Estimates, from a fitted model

Columns: ML-estimated minimum direct gap [eV]; ML-estimated incompressibility [GPa]
AgSb2I7 1.75, 14.9
CuPrBaSe3 2.05, 47.3
orthorhombic Sn0.8In0.2S [Pnma, orthorhombic] 1.46, 36.0
Cs2AgBiBr5.6I0.4 2.49, 22.8
Ca5Nb4F30 7.51, 33.1
orthorhombic PdCl4 (palladium tetrachloride) [Pbca, orthorhombic] 2.12, 15.6
Cr0.25Sc0.75AgS2 1.69, 73
Au3VSe4 1.15, 33.8
DyCs2Br5 5.35, 13.1
Pr0.98Sm0.02Bi2IO4 2.66, 69
P2Pb3Se8 1.77, 29.6
Dy2Cs3I9 3.44, 11.9
Rb2Eu3Sn3S9 2.01, 29.6
MgPbO3 2.68, 139
PdNiSe2S 0.77, 73
SnAgAs 0.72, 58
Sm2ZnSe4 1.82, 58
COCl 5.08, 7.3
Ga2Cd4ZnTe8 1.56, 36.1
SiTeSe4 1.72, 22.0
Ge0.87Sn0.13S 1.54, 34.0
Si0.068Ge0.916As0.0006N0.0154 0.79, 74
NiBiMo2O8 2.74, 93
Zn2Ga2S5 2.22, 59